Machine-learning estimates, not calculations

Within ML-r2SCAN+rVV10, HfGe2 (010) on top of CaMoO4 (001) (remark: this method failed a lab check: work of separation) is found to have a work of separation of 1.73 J/m².
Within ML-r2SCAN+rVV10, Ru (0001) on Li2CO3 (001) (remark: this method failed a lab check: a work of adhesion's change between two substrates) is found to have a work of separation of 0.46 J/m².
Within ML-r2SCAN+rVV10, P63/mmc Tm(10-11) on P4/mmm MnAl(001) is found to have a work of separation of 3.04 J/m².
AlTi4N3 (0001) on top of HfSi (001) was studied in ML-r2SCAN+rVV10, where its work of separation equals 3.7 J/m².
Pd(111) on B-ended MgB2(0001) (aluminium diboride structure) was studied in ML-r2SCAN+rVV10 (remark: this method has passed no lab check, and failed one on pairs that react), where its work of separation equals 4.36 J/m².
TiC (100) on top of W5Si3 (100) was studied in ML-r2SCAN+rVV10, where its work of separation equals 2.17 J/m².
Within ML-r2SCAN+rVV10, Pd4Se (100) on top of ScAl3N4 (010) [wurtzite (11-20)] (remark: this method failed a lab check: work of separation) is found to have a work of separation of 2.47 J/m².
hexagonal C (0001) on top of HfSe3 (001) was studied in ML-r2SCAN+rVV10 (remark: this method failed a lab check: work of separation), where its work of separation equals 0.26 J/m².
P63/mmc Os(10-11) on P3121 GaPO4(0001) was studied in ML-r2SCAN+rVV10 (remark: this method failed a lab check: work of separation), where its work of separation equals 2.09 J/m².
Fm-3m Co2FeAl(100) on I-43m Ca4Al6O13(100) was studied in ML-r2SCAN+rVV10 (remark: this method failed a lab check: work of separation), where its work of separation equals 1.19 J/m².
P-3m1 TiTe2(0001) on C2/c BiO2(111) was studied in ML-r2SCAN+rVV10 (remark: this method failed a lab check: work of separation), where its work of separation equals 0.57 J/m².
TiTc (100) on top of LiO (10-12) was studied in ML-r2SCAN+rVV10 (remark: this method failed a lab check: work of separation), where its work of separation equals 7.97 J/m².
Within ML-r2SCAN+rVV10, SrTl (110) on top of GaAs (110) (remark: this method failed a lab check: work of separation) is found to have a work of separation of 1.32 J/m².
Within ML-r2SCAN+rVV10, Rh (001) on NaTaO3 (010) (remark: this method failed a lab check: a work of adhesion's change between two substrates) is found to have a work of separation of 0.89 J/m².
Within ML-r2SCAN+rVV10, Fd-3m Fe3O4(100) on P6/mmm LaGa2(10-12) is found to have a work of separation of 1.84 J/m².
Within ML-r2SCAN+rVV10, CuAu (101) on top of orthorhombic BiVO4 (010) (remark: this method failed a lab check: work of separation) is found to have a work of separation of 0.78 J/m².
LaBi (100) on top of Ba3SiO5 (001) was studied in ML-r2SCAN+rVV10 (remark: this method failed a lab check: work of separation), where its work of separation equals 0.73 J/m².
Within ML-r2SCAN+rVV10, Cu2CdSiSe4 (110) on top of Ba3P14 (010) is found to have a work of separation of 0.62 J/m².
Within ML-r2SCAN+rVV10, Pmmn RuB2(001) on Pm-3m NbO(100) is found to have a work of separation of 4.43 J/m².
BaSrTi2O6 (100) [perovskite (110)] on top of Bi2SiO5 (110) was studied in ML-r2SCAN+rVV10, where its work of separation equals 1.15 J/m².
Re (10-11) on top of LaZn (100) was studied in ML-r2SCAN+rVV10, where its work of separation equals 3.85 J/m².
W (110) on B-terminated ScB2 (0001) was studied in ML-r2SCAN+rVV10 (remark: this method has passed no lab check, and failed one on pairs that react), where its work of separation equals 6.47 J/m².
Within ML-r2SCAN+rVV10, Be (0001) on top of Ba2ZnSb2 (010) (remark: this method failed a lab check: work of separation) is found to have a work of separation of 0.95 J/m².
Ti2AlN (0001) on top of Ti3Al (20-21) was studied in ML-r2SCAN+rVV10, where its work of separation equals 4.58 J/m².
TaSe3 (001) on top of BaSnO3 (110) was studied in ML-r2SCAN+rVV10 (remark: this method failed a lab check: work of separation), where its work of separation equals 0.93 J/m².
LiTl (110) on top of MgWO4 (010) was studied in ML-r2SCAN+rVV10 (remark: this method failed a lab check: work of separation), where its work of separation equals 0.88 J/m².
BaCu2Se2 (001) on top of AlSb (110) was studied in ML-r2SCAN+rVV10, where its work of separation equals 0.97 J/m².
NaI (100) on top of SiC2N4 (110) was studied in ML-r2SCAN+rVV10, where its work of separation equals 0.18 J/m².
Within ML-r2SCAN+rVV10, NbSi2 (10-11) on top of hexagonal Co (10-10) is found to have a work of separation of 4.34 J/m².
Within ML-r2SCAN+rVV10, CoSi2 (110) on top of NiMnSb (110) is found to have a work of separation of 2.74 J/m².
Fm-3m Pb(100) on R-3c IrF3(10-14) was studied in ML-r2SCAN+rVV10 (remark: this method failed a lab check: work of separation), where its work of separation equals 2.44 J/m².
Within ML-r2SCAN+rVV10, Al (100) on top of Ni5Ge3 (110) is found to have a work of separation of 2.83 J/m².